Estimates, from a fitted model

# ML-estimated energy gap [eV]; ML-estimated compression modulus [GPa]; ML-estimated thermal conductivity [W/(m K)]
AgCsGa2Se0.8S3.2 [I-4] = 2.69, 34.1, 0.56
monoclinic Ca1.52Nd0.48FeSbO6 [C2/m, No. 12] = 2.08, 166, 3.37
Ba3P2 = 1.09, 34.4, 0.98
SrMg6V8SeO29 = 2.86, 78, 2.57
Ag3PSe4 = 1.60, 40.3, 0.328
HgAl4P4S = 2.05, 79, 4.93
Cd0.9Zn0.1Se = 1.78, 54, 3.72
Ag5P0.6As0.4S4Cl2 = 2.41, 35.0, 0.221
Nd0.98Ho0.02Zn3P3 = 0.52, 73, 3.01
Sr3Te4 = 1.28, 32.7, 0.95
Sr4ZrP4 = 1.31, 49.2, 1.73
Cd2TcBr8 = 2.26, 18.2, 0.65
Pr3Co4H8Cl2O13 = 2.98, 65, 1.89
SnVO5P0.8As0.2 = 1.69, 60, 2.31
RbSn2Br4.8Cl0.2 = 3.15, 14.8, 0.393
Bi(SbS2)2 = 1.34, 31.7, 0.77